Formula & Theory & Remark & Work of separation W_sep [J/m²] \\
\hline
V₃Sb(110)/MgB₇(010) & ML-r2SCAN+rVV10 & this method failed a lab check & 4.08 \\
P-3m1 Mg3Nb6O11(0001) on Fm-3m Co2MnSi(111) & ML-r2SCAN+rVV10 & this method failed a lab check & 2.83 \\
hexagonal CuI(10-10)/TcP₃(100) & ML-r2SCAN+rVV10 & this method failed a lab check & 0.68 \\
Na(100)/NbPd₃(101), lattice match 2 & ML-r2SCAN+rVV10 & this method failed a lab check & 1.69 \\
Fm-3m ThSe(100) on P21/m Ir4Si5(001) & ML-r2SCAN+rVV10 & this method failed a lab check & 2.23 \\
rhombohedral CuAlO₂(01-12)/AlGaAs₂(100) [zincblende (110)] & ML-r2SCAN+rVV10 & this method failed a lab check & 0.68 \\
Pm-3m KZnF3(110) on I-42d CuGaSe2(110) & ML-r2SCAN+rVV10 & this method failed a lab check & 0.73 \\
rhombohedral LaAlO₃(01-12)/SrMg₂As₂(0001), lattice match 4 & ML-r2SCAN+rVV10 & this method failed a lab check & 1.39 \\
cubic NbN(100)/Ca₂Ga₂O₅(010) & ML-r2SCAN+rVV10 & this method failed a lab check & 1.82 \\
CuAl₂(110)/Ta₃N₅(110) & ML-r2SCAN+rVV10 & this method failed a lab check & 1.76 \\
Nb₃Pt(111)/RbHoSe₂(0001) & ML-r2SCAN+rVV10 & this method failed a lab check & 0.55 \\
K₂PdCl₆(110)/Bi₂TeO₆(010) & ML-r2SCAN+rVV10 & this method failed a lab check & 0.42 \\
RuSi(110)/NdCuS₂(110) & ML-r2SCAN+rVV10 & this method failed a lab check & 1.51 \\
I4/mcm W5Si3(100) on Pm-3n Mo3Si(100), fit 3 & ML-r2SCAN+rVV10 & this method failed a lab check & 4.17 \\
K(111)/BaMg₂Sb₂(0001) & ML-r2SCAN+rVV10 & this method failed a lab check & 0.49 \\
BaHfN₂(001)/BeTe(110) & ML-r2SCAN+rVV10 & this method failed a lab check & 0.38 \\
I-42d CuInTe2(103) on P63/mmc MoS2(0001), fit 2 & ML-r2SCAN+rVV10 & this method failed a lab check & 0.21 \\
Bi₂O₂Se(101)/InGaZnO₄(11-20) & ML-r2SCAN+rVV10 & this method failed a lab check & 0.90 \\
BaCO₃(001)/BaMoO₄(101) & ML-r2SCAN+rVV10 & this method failed a lab check & 0.88 \\
R-3m KHoS2(10-14) on P-31m SrSb2O6(10-12) & ML-r2SCAN+rVV10 & this method failed a lab check & 1.07 \\
BaS(100)/SrNiF₆(11-20) & ML-r2SCAN+rVV10 & this method failed a lab check & 0.96 \\
SrMg(110)/SrCO₃(001) & ML-r2SCAN+rVV10 & this method failed a lab check & 0.70 \\
K(110)/KF(100) & ML-r2SCAN+rVV10 & this method failed a lab check & 0.13 \\
TaSi₂(0001)/Re(10-10) & ML-r2SCAN+rVV10 & this method failed a lab check & 5.33 \\